Estimated by a model fitted to DFT

estimated r2SCAN+rVV10 predicts that C15 HfMo2(111) on β-Ta2N(0001) has a work of separation W_sep of 6.8 J m-2.

estimated r2SCAN+rVV10 gives rhombohedral MoB2(10-14) on hexagonal LaGa2(10-11) a work of separation W_sep of 2.6 J m-2.

estimated r2SCAN+rVV10 predicts that I4/m Nb4N5(001) on Fm-3m MgO(100) (remark: this method failed a lab check: work of separation) has a work of separation W_sep of 0.8 J m-2.

estimated r2SCAN+rVV10 predicts that Nb(110) on MgF2(100) (rutile structure) (remark: this method failed a lab check: a work of adhesion's change between two substrates) has a work of separation W_sep of 0.6 J m-2.

estimated r2SCAN+rVV10 predicts that hexagonal Zr(0001) on tetragonal Ta3B2(111) has a work of separation W_sep of 4.5 J m-2.

estimated r2SCAN+rVV10 predicts that Pm-3m CoAl(110) on Pm-3m KZnF3(100) (remark: this method failed a lab check: work of separation) has a work of separation W_sep of 1.2 J m-2.

estimated r2SCAN+rVV10 gives a Li(110) coating on Mo5Si3(101) (remark: this method has passed no lab check, and failed one on pairs that react) a work of separation W_sep of 2.2 J m-2.

estimated r2SCAN+rVV10 predicts that Pbca PdS2(001) on Pna21 BiInO3(100) has a work of separation W_sep of 0.4 J m-2.

estimated r2SCAN+rVV10 predicts that B2 HoMg(100) on orthorhombic Sr3Sn2O7(100) (remark: this method failed a lab check: work of separation) has a work of separation W_sep of 1.7 J m-2.

estimated r2SCAN+rVV10 predicts that hexagonal Hf(0001) on orthorhombic PtSi(100) has a work of separation W_sep of 4.2 J m-2.

estimated r2SCAN+rVV10 predicts that hexagonal Tc(0001) on cubic CdF2(111) (remark: this method failed a lab check: work of separation) has a work of separation W_sep of 1.2 J m-2.

estimated r2SCAN+rVV10 gives I41/amd Mo2N(001) on Im-3m Cr(100) a work of separation W_sep of 4.6 J m-2.

estimated r2SCAN+rVV10 predicts that Pm-3m LuMg(110) on Cmcm Zr3AlN(021) has a work of separation W_sep of 3.1 J m-2.

estimated r2SCAN+rVV10 predicts that orthorhombic CaAg(001) on cubic Yb(111) has a work of separation W_sep of 1.5 J m-2.

estimated r2SCAN+rVV10 gives Pnma SrCaSi(100) on P-31m CaSb2O6(11-20) a work of separation W_sep of 2.1 J m-2.

estimated r2SCAN+rVV10 predicts that R-3c Ti2O3(11-20) on R-3m HgIn(11-20) has a work of separation W_sep of 1 J m-2.

estimated r2SCAN+rVV10 predicts that orthorhombic SrGd2O4(001) on cubic MgTe2(110) has a work of separation W_sep of 0.7 J m-2.

estimated r2SCAN+rVV10 gives hexagonal CuS(0001) on hexagonal Hf3Al3C5(0001) a work of separation W_sep of 2.7 J m-2.

estimated r2SCAN+rVV10 predicts that tetragonal Zr3Si(100) on tetragonal Sr2ZnN2(001) (remark: this method failed a lab check: work of separation) has a work of separation W_sep of 2.4 J m-2.

estimated r2SCAN+rVV10 gives Pm-3m TiIr3(111) on P63mc CdBr2(0001) [4H polytype] (remark: this method failed a lab check: work of separation) a work of separation W_sep of 0.5 J m-2.

estimated r2SCAN+rVV10 predicts that I4/mcm Ni2B(110) on Fm-3m LiF(100) (remark: this method failed a lab check: work of separation) has a work of separation W_sep of 0.6 J m-2.

estimated r2SCAN+rVV10 gives cubic Sr3SnO(100) on C15 NdMg2(111) a work of separation W_sep of 1.4 J m-2.

estimated r2SCAN+rVV10 gives rutile IrO2(100) on orthorhombic ZnGeN2(010) (remark: this method failed a lab check: work of separation) a work of separation W_sep of 2.2 J m-2.

estimated r2SCAN+rVV10 gives Pnma FeB(001) on P4/mmm TaRu(101) a work of separation W_sep of 4.2 J m-2.

estimated r2SCAN+rVV10 predicts that P42/nmc Zn3P2(001) on Fm-3m SrO(100) has a work of separation W_sep of 0.8 J m-2.

estimated r2SCAN+rVV10 gives B2 TbMg(100) on orthorhombic GeAsSe(001) (remark: this method failed a lab check: work of separation) a work of separation W_sep of 2.7 J m-2.

estimated r2SCAN+rVV10 predicts that hexagonal Ti2AlC(0001) on cubic ThN(100) has a work of separation W_sep of 2.4 J m-2.

estimated r2SCAN+rVV10 gives α-MoGe2(101) on bcc Mo(110) a work of separation W_sep of 4 J m-2.

estimated r2SCAN+rVV10 predicts that cubic V3Ge(111) on 4H-CdBr2(0001) [4H polytype] (remark: this method failed a lab check: work of separation) has a work of separation W_sep of 0.9 J m-2.

estimated r2SCAN+rVV10 gives R32 Ni3S2(10-11) on I4/m Ti4O5(101) a work of separation W_sep of 3 J m-2.

estimated r2SCAN+rVV10 predicts that cubic ZrB12(100) on orthorhombic Ca2Sn(001) (remark: this method failed a lab check: work of separation) has a work of separation W_sep of 2.1 J m-2.

estimated r2SCAN+rVV10 predicts that rhombohedral Bi4Se3(0001) on hexagonal TaS2(0001) has a work of separation W_sep of 0.5 J m-2.